Cs$_2$Rb$_8$Ag$_{14}$I$_7$BrCl$_{16}$ (P2$_1$/m) was studied in ML-r²SCAN+rVV10, where its vibrational free energy (50 K) equals 15.0 meV/atom. Within ML-r²SCAN+rVV10, Ge2SeS (P21/m) is found to have a vibrational free energy (50 K) of 28.2 meV/atom. Within ML-r²SCAN+U, Rh$_3$(NO$_3$)$_2$Br$_3$ (P6$_3$/m) is found to have a vibrational free energy (50 K) of 75.2 meV/atom. Hf3C4Si2 (P-62m) was studied in ML-r²SCAN, where its vibrational free energy (50 K) equals 74.6 meV/atom.